* Pd (111) bonded to Nb2C (0001): ML-r2SCAN+rVV10 (remark: this method failed a lab check) interface separation energy 5.4 J m⁻²
* ScTiCN (space group C2/m): ML-r²SCAN formation energy -1.5 eV per atom
* Sr3PbSn4O12 (space group P4mm, no. 99): ML-r²SCAN bulk elastic modulus 161 GPa
* C10H12F8 (space group Imma): ML-r²SCAN direction-averaged phonon thermal conductivity of the isotopically pure crystal at 300 K from the Boltzmann transport equation with r2SCAN 1.8 W/m·K
* amorphous Bi41Te27Se32: ML-r2SCAN+rVV10 (remark: a learned potential made the glass) modulus of elasticity 24 GPa
* NaSn3P3 (space group C2, no. 5): ML-r2SCAN+rVV10 formation energy -0.2 eV per atom
* solid solution of tantalum in palladium at a temperature of 700 K: ML-r²SCAN segregation free energy at grain boundaries (ΔF_seg) 0.0 eV
* Ba3Ga9Pd4Rh2 (space group R-3m): ML-r²SCAN unscreened plasma frequency 3.2 eV
* Nb4W2AgBi (space group Cmcm, no. 63): ML-r²SCAN unscreened plasma frequency 3.2 eV
* RuAl (110) bonded to Ti-terminated Ti5Si3 (10−11): ML-r2SCAN+rVV10 (remark: this method failed a lab check) interface separation energy 4.0 J m⁻²
* NiReP (space group P-62m, no. 189), (11-21) surface: an ML model of the study of adsorption in HSE06 (starting from r2SCAN's structures) S adsorption energy (HSE06) -2.1 eV
* Cl2MnF6 (space group Fm-3m): ML-r2SCAN+U modulus of rigidity 9 GPa